# Machine-learning estimates for materials that may not exist

1. NaPbF$_5$ [C2/c, monoclinic]: ML-r2SCAN shifted to the HSE06 gap efficiency of an ideal solar cell 0.5 μm thick by direct absorption 0.0 %
2. Sr$_8$Sc$_6$OF$_{32}$ [R$\bar{3}$, rhombohedral]: ML-r2SCAN shifted to the HSE06 gap efficiency of an ideal solar cell 0.5 μm thick by direct absorption 0.0 %
3. MnIn(BF4)F2 [C2]: ML-r2SCAN+U shifted to the HSE06 gap efficiency of an ideal solar cell 0.5 μm thick by direct absorption 0.0 %
4. YWMoO6 [P42nm]: ML-r2SCAN+U shifted to the HSE06 gap efficiency of an ideal solar cell 0.5 μm thick by direct absorption 19.0 %
5. CsBiZn$_2$Cl$_8$ [R$\bar{3}$, rhombohedral]: ML-r2SCAN+rVV10 shifted to the HSE06 gap efficiency of an ideal solar cell 0.5 μm thick by direct absorption 0.0 %
6. Ca$_2$SiS$_4$ (calcium thiosilicate) [Ama2, orthorhombic]: ML-r2SCAN shifted to the HSE06 gap efficiency of an ideal solar cell 0.5 μm thick by direct absorption 0.0 %
7. K2CaZnCrTe4 [P-1]: ML-r2SCAN+rVV10 shifted to the HSE06 gap efficiency of an ideal solar cell 0.5 μm thick by direct absorption 24.0 %
8. Cs2NiPd3F12 [C2/m]: ML-r2SCAN+U shifted to the HSE06 gap efficiency of an ideal solar cell 0.5 μm thick by direct absorption 11.1 %
9. AgC$_3$O$_3$N$_2$H$_3$S [P2$_1$/c, monoclinic]: ML-r2SCAN shifted to the HSE06 gap efficiency of an ideal solar cell 0.5 μm thick by direct absorption 0.0 %
10. BaYAgGe$_6$Te$_2$Se$_{10}$ [P$\bar{3}$c1, trigonal]: ML-r2SCAN+rVV10 shifted to the HSE06 gap efficiency of an ideal solar cell 0.5 μm thick by direct absorption 22.8 %
11. SP$_2$TeO$_8$ [P2$_1$/m, monoclinic]: ML-r2SCAN shifted to the HSE06 gap efficiency of an ideal solar cell 0.5 μm thick by direct absorption 0.0 %
12. GaTi4SbO12 [Immm]: ML-r2SCAN shifted to the HSE06 gap efficiency of an ideal solar cell 0.5 μm thick by direct absorption 0.4 %
13. CaAl$_6$N$_8$ [C2, monoclinic]: ML-r2SCAN shifted to the HSE06 gap efficiency of an ideal solar cell 0.5 μm thick by direct absorption 1.5 %
14. CsPa(PO$_4$)$_2$ [P$\bar{3}$, trigonal]: ML-r2SCAN shifted to the HSE06 gap efficiency of an ideal solar cell 0.5 μm thick by direct absorption 0.0 %
15. Na$_8$Cr$_3$O$_{12}$Cl$_2$ [P6$_3$/m, hexagonal]: ML-r2SCAN shifted to the HSE06 gap efficiency of an ideal solar cell 0.5 μm thick by direct absorption 0.1 %
16. CuPSe3 [C2/m]: ML-r2SCAN+rVV10 shifted to the HSE06 gap efficiency of an ideal solar cell 0.5 μm thick by direct absorption 27.0 %